Estimated by a model fitted to DFT

β-silicon nitride, complex of silicon-site iron and silicon-site carbon
functional: surrogate HSE06
complex binding energy (> 0 is attractive) for n-type limit, EF = Ec: -1.38 eV

silicon, complex of a sodium interstitial and substitutional nitrogen
functional: estimated HSE06
complex binding energy (> 0 is attractive) for N_Si^{0} + Na_i^{+} -> (N_Si-Na_i)^{+}: 0.31 eV

IGZO (space group No. 10), complex of oxygen-site sulfur and oxygen-site fluorine, an ordered alloy
functional: surrogate HSE06
complex binding energy (> 0 is attractive) for F_O^{+} + S_O^{4+} -> (F_O-S_O)^{5+}: -1.14 eV

α-aluminum oxide, complex of aluminum-site phosphorus and oxygen-site carbon
functional: surrogate HSE06
complex binding energy (> 0 is attractive) for C_O^{4+} + P_Al^{2+} -> (C_O-P_Al)^{6+}: -1.74 eV